- CsW2RhTe3 [P21/m], (001) surface: ML-r2SCAN+rVV10 WF 2.4 eV
- calcium lanthanum antimonide CaLa4Sb5 [C2/m]: ML-r2SCAN+rVV10 ΔEf -1.4 eV atom⁻¹
- RbNbO3 [Amm2], (010) surface, from the bulk band edges: ML-HSE06 hybrid DFT valence band maximum below the vacuum level 7.3 eV
- molybdenum boride Mo4B3 [C2/m], (001) surface: ML-r2SCAN meta-GGA surface energy γ 3.1 J m-2
- intermetallic U2AlCo2Ir14 [Cm]: ML-r2SCAN meta-GGA shear modulus 137 GPa
- In0.625Al0.375As0.3125P0.6875/In0.5625Al0.25Ga0.1875P on In0.5Al0.5As0.0625P0.9375(001): ML-HSE06 + spin-orbit coupling (remark: this method failed a lab check) valence band offset Ev(In0.625Al0.375As0.3125P0.6875) − Ev(In0.5625Al0.25Ga0.1875P) 0.2 eV
- C16H16BrTaO [P21]: ML-r2SCAN+rVV10 effective mass of electrons 9 mₑ
- NaTlNiCl6 [P-31c], (11-20) surface: ML-r2SCAN+U+rVV10 surface energy γ 0.3 J m-2
- ZrRh3/zinc selenide (110) metal-semiconductor junction: ML-r2SCAN meta-GGA interfacial energy σ 0.5 J m-2
- LaSnO2N [P21]: ML-r2SCAN meta-GGA valence-band hole effective mass 2.0 mₑ
- HgIn4Sb4Te [R3m]: ML-r2SCAN, quasi-harmonic to first order direction-averaged linear expansion coefficient αL(300 K) computed with the r2SCAN functional 6 ×10⁻⁶ K⁻¹
- film of zinc(0001) on lithium fluoride (110): ML-r2SCAN+rVV10 (remark: this method failed a lab check) work of separation 0.4 J m-2
- amorphous SiO2/HfO2 stack with an oxide layer whose cations are 75% niobium and 25% indium: ML-r2SCAN meta-GGA (remark: a learned potential made the glass; this method failed a lab check; the HfO2 is largely crystalline) Vth shift -0.18 V
- copper iron zirconium sulfide CuFeZrS4 [I-4]: ML-r2SCAN meta-GGA predicted bandgap 0.6 eV
- brownmillerite barium indate (100)/cubic silver hexafluoroantimonate (100): ML-r2SCAN+rVV10 with HSE06 band edges valence band offset Ev(Ba2In2O5) − Ev(AgSbF6) 2.6 eV
- amorphous Si–Ti–O–N (23.9 at.% Si, 10.2 at.% Ti, 61.3 at.% O and 4.6 at.% N): an ML model of a learned potential volumetric mass density 2.6 g/cm³